{"compound": "AlSiTe3 (2L)", "method": "ML-r²SCAN+rVV10", "remark": "this method failed a lab check", "work of separation [J/m²]": 0.246}
{"compound": "Bi2IS2 (2L)", "method": "ML-r²SCAN+rVV10", "remark": "this method failed a lab check", "work of separation [J/m²]": 0.265}
{"compound": "CrCuP2S6 (2L)", "method": "ML-r²SCAN+rVV10", "remark": "this method failed a lab check", "work of separation [J/m²]": 0.268}
{"compound": "ThAgTe (2L)", "method": "ML-r²SCAN+rVV10", "remark": "this method failed a lab check", "work of separation [J/m²]": 0.371}